Machine-learned estimates follow: all values approximate what the named method would give, and none is a calculation or measurement. Some random noise has been added.

At the ML-estimated r2SCAN level, the relaxed separation work (lower of the values for leaving the impurity on the film or on the substrate) for the Pt(001)/corundum-type In2O3(0001) stack with C at a dose of 1.1e15 cm^-2 between the layers (remark: not checked against measurements) is 0.9 J/m2.
The ML-estimated r2SCAN number for the interfacial dopant segregation energy of the Ni interstitial at the interface of LaIr5 (relaxed from COD 1523280) on Si(111) (remark: an idealized interface) is about -1.0 eV.
When Au(111) on B-ended aluminium diboride-type NbB2(0001) with a sheet density of 1.1e15 Cl atoms per cm² between them (remark: not checked against measurements) is treated with ML-estimated r2SCAN, the relaxed work of separation (impurity left on the energetically preferred surface) is about 0.6 J/m2.
The ML-estimated HSE06 result for the binding energy (drop in energy from two distant neutral defects to one neutral pair) of a single H interstitial adjacent to one Mg atom in place of a host Si atom in silicon is 1.91 eV.
When one Au atom in an interstitial position where ZrSi2 meets Ge(110) (remark: an idealized interface) is treated with ML-estimated r2SCAN, the segregation energy (dopant energy at the best interface site minus that inside the semiconductor) is -2.6 eV.
For reference, the ML-estimated HSE06 neutral-pair binding energy (positive when the pair is more stable than its separate neutral parts) for the Li interstitial and a single Ni atom replacing Ti on neighbouring sites in TiO2 (I41/amd) is 3.5 eV.
For the stepwise interstitial binding energy for the defect in Ge made by adding the Zn_i defect to a dopant-vacancy complex of composition S2V (remark: all defects neutral), the ML-estimated HSE06 value is 3.3 eV.
The ML-estimated r2SCAN+rVV10 number for the work of adhesion (energy per area to part the interface into relaxed surfaces, leaving the impurity where the energy is lower) of CuPd(110) in contact with tetragonal zirconia-type HfO2(101) across an interface containing F at 3.3 atoms per nm² (remark: this method failed a lab check: a work of adhesion's change between two substrates) is 1.28 J/m2.
Turning to one Au atom in an interstitial position attached to the Bi2V cluster in Si (Fd-3m) (remark: all defects neutral), the ML-estimated HSE06 interstitial trapping energy amounts to 3.9 eV.
Property: pair stabilization energy (energy saved by combining two neutral defects into a neutral complex); system: a single Zn atom replacing Ge and the Ag_i defect side by side in SiGe (F-43m); ML-estimated HSE06 value: 1.6 eV.
Checked the ML-estimated HSE06 total binding energy (energy released on assembling the neutral cluster from isolated neutral defects) for the vacancy-dopant cluster BeIn3V in Si (Fd-3m) and got 6.52 eV.
With the ML-estimated HSE06 functional, the complex binding energy (sum of the two neutral formation energies minus that of the neutral pair) for La2O3 with interstitial Ag sitting right next to H at an interstitial site works out to about 1.0 eV.
